Neural-network predictions for materials that may not exist (not simulated directly).

Formula	Symmetry	Theory	Remark	Result
Y8Ge3Te4S	No. 166	ML-r2SCAN+rVV10, from the Fermi surface	-	direction-averaged plasma frequency 3.27 eV
tetragonal TaO2(101)/trigonal SiO2(10-10), fit 3	-	ML-r2SCAN+rVV10	this method failed a lab check	W_sep 3.55 J/m^2
SrSn3S4	No. 6	ML-r2SCAN+rVV10	-	rigidity modulus 23.4 GPa
glassy SnAsSe (atomic ratio Sn:As:Se = 10:16:74)	-	ML-r2SCAN+rVV10	a learned potential made the glass	E_form -0.07 eV atom⁻¹